Source of all values: a machine-learned model estimating the named method's output, not calculations or measurements. Some random noise has been added.

Within estimated HSE, the binding energy (positive if they attract) (between neutral defects) for the complex formed by Se replacing Ge and Pt replacing Ge in zinc-blende Si0.5Ge0.5 (F-43m, cubic, alloy in an ordered configuration) comes to 1.6 eV.
The binding energy (positive if they attract) (between neutral defects) obtained with estimated HSE for the N–Na complex (N(i)–Na(Si)) in zinc-blende Si0.5Ge0.5 (F-43m, no. 216, chemically ordered alloy) is 1.9 eV.
Based on estimated HSE, the pair binding energy (neutral pair from neutral constituents, > 0 is attractive) for the (Y<sub>Ge</sub> + Mo<sub>i</sub>) complex in diamond-cubic Ge is estimated at 2.6 eV.
For the binding energy (positive if they attract) (between neutral defects) for the complex formed by interstitial manganese and germanium-site beryllium in zinc blende Si0.5Ge0.5 (an ordered alloy), the estimated HSE value is 1.8 eV.
The estimated HSE pairing energy for neutral pair from neutral constituents (positive means attraction) for As on Si's site next to interstitial Hf in zinc-blende SiGe (F-43m, an ordered alloy) is 0.5 eV.
Method: estimated HSE; property: attachment energy (one extra neutral interstitial joining a neutral cluster, positive if bound); structure: silicon containing an interstitial chromium atom attached to a cluster of two As substituted next to a vacancy; value: about 2.6 eV.
Estimated binding energy (positive if they attract) (between neutral defects) for the Ni–Mo complex (NiSi–MoSi) in diamond cubic Si (estimated HSE): 0.9 eV.
According to estimated HSE, the interstitial trapping energy (energy before capture minus energy after, neutral charge states throughout) for an interstitial iron atom held at a cluster of three C substituted next to a vacancy in diamond cubic elemental silicon equals 2.2 eV.
The predicted binding energy (positive if they attract) (between neutral defects) for a Si monovacancy complexed with an As atom occupying a Si lattice site (VSi–AsSi) in zinc-blende Si0.5Ge0.5 (ordered mixed crystal), using estimated HSE, is 1.2 eV.
Modelling an interstitial zirconium atom held at a vacancy decorated with two As on adjacent substitutional sites in diamond-cubic Ge (Fd-3m) (remark: all defects neutral) with estimated HSE, one finds that the interstitial-to-cluster binding energy is 2.71 eV.
Estimated E_bind (energy released on pairing) for neutral pair from neutral constituents for the (Hf_{Si} + P_{Si}) complex in silicon (estimated HSE): 1.07 eV.
The estimated HSE number for the trap binding energy (last interstitial only, all species neutral, positive if trapped) of a vacancy with four Al on neighbouring lattice sites in diamond cubic Si after capturing one copper atom in an interstitial position is 1.83 eV.
